Estimated by a model fitted to DFT

formula  functional  remark  work of separation per unit area [J m⁻²]
Fm-3m VN(100) on Fm-3m KBr(100)  surrogate r2SCAN+rVV10  this method failed a lab check: work of separation  0.3
Immm K2PtS2(011) on P-3m1 Ac2O3(01-11)  surrogate r2SCAN+rVV10  -  0.7
Pnma Fe3C(010)/Pna21 BeSiN2(010) interface  surrogate r2SCAN+rVV10  this method failed a lab check: work of separation  3.5
Im-3m Ta(100)/I4/mmm Rb2HgO2(101) interface  surrogate r2SCAN+rVV10  this method failed a lab check: work of separation  2.1